A fitted model's guesses:

According to ML-r²SCAN, tetragonal In1 Rh4 Sn1 Zn2 (space group #123) has a plasma energy of 4.77 eV. According to ML-PBEsol, cubic Bi1 Cs4 F12 Li2 Lu1 (space group #225) has a high-frequency dielectric constant ε∞ of 2.52. At the ML-r²SCAN with HSE06 band edges level, a substitutional B impurity at the Sb site in cubic Ni1 Sb1 Sc1 (space group #216) (remark: further charges may be stable) shows a transition level ε(−/0) measured from the VBM of 0.01 eV. According to ML-r²SCAN+rVV10, cubic KBr (110) on a cubic BaMoO₃ (110) substrate (remark: this method failed a lab check) has a work of interfacial separation of 0.65 J m-2. At the ML-r²SCAN and r²SCAN+rVV10 level, hexagonal Be1 Cs1 Sb1 (space group #194) shows a total (electronic + ionic) dielectric constant of 10.2. According to ML-HSE06, rhombohedral Ba6 O2 S1 Te3 (space group #146) has a predicted band gap Eg of 2.79 eV. At the ML-r²SCAN level, tetragonal Sc1 Si2 (space group #141) shows a bulk resistivity at room temperature of 19.5 μΩ-cm. According to ML-r²SCAN, rhombohedral Ge6 In1 Te8 (space group #148) has a shear modulus of 8.0 GPa. According to ML-r²SCAN+rVV10, cubic Gd1 H6 Li1 Rb2 (space group #225) has an average electron effective mass of 1.03 m_0. According to ML-r²SCAN+rVV10, BiPS3 (space group P-3m1) has a predicted band gap Eg of 0.79 eV. At the ML-r²SCAN level, cubic N10 Ni1 Zn7 (space group #221) (remark: without LO-TO splitting) shows a highest phonon wavenumber at q = 0 (without LO–TO splitting) of 1218 cm^-1. According to ML-HSE06, the (02-21) surface of La6ReO12 (space group R-3) (from the bulk band edges) has an ionization energy of 4.23 eV. At the ML-r²SCAN level, a (100)-oriented surface of monoclinic Ag5 Si1 (space group #12) shows a work function Φ of 4.44 eV. At the ML-r²SCAN+rVV10 level, triclinic Cu2 Ir1 Te6 (space group #2) shows a predicted band gap Eg of 0.00 eV. According to ML-r²SCAN, crystalline Ti₃Be on a-HfO₂ (remark: a learned potential made the glass; this method failed a lab check) has an effective metal work function of 3.64 eV. According to ML-r²SCAN, monoclinic O8 P2 Rb1 Ta1 (space group #12) has an average electron effective mass of 1.55 m_0. At the ML-r²SCAN+rVV10 level, monoclinic Bi1 P2 Rb1 S7 (space group #14) shows a hole effective mass mh* of 3.7 m_0. According to ML-r²SCAN, monoclinic Hf1 S8 Sr1 V2 (space group #12) has an average electron effective mass of 1.32 m_0. At the ML-r²SCAN+U level, monoclinic Mg1 O13 P3 V3 (space group #4) shows an average electron effective mass of 9.5 m_0. According to ML-r²SCAN on a learned potential's paths, Sr vacancy hopping in orthorhombic O5 Sc2 Sr2 (space group #46) (ion charge: 2, path: the easiest) has an activation energy for migration of 1.60 eV. According to ML-HSE06 with spin–orbit coupling, In0.8125Al0.1875As0.875Sb0.125/In0.8125Al0.0625Ga0.125As0.9375Sb0.0625 on GaSb(001) (remark: this method failed a lab check) has a CBO (In₀.₈₁₂₅Al₀.₀₆₂₅Ga₀.₁₂₅As₀.₉₃₇₅Sb₀.₀₆₂₅ − In₀.₈₁₂₅Al₀.₁₈₇₅As₀.₈₇₅Sb₀.₁₂₅) of -0.16 eV. According to ML-r²SCAN+rVV10, pyroxene-type BiGaO₃ (001) on a cubic BaO (100) substrate (remark: this method failed a lab check) has a work of interfacial separation of 0.77 J m-2. At the ML-r²SCAN+U+rVV10 level, monoclinic As2 Co1 Mg1 O7 (space group #5) shows an average electron effective mass of 0.42 m_0. According to ML-HSE06, hexagonal ordered Ta₁.₅Nb₁.₅S₃F (space group #176) has a predicted band gap Eg of 0.53 eV.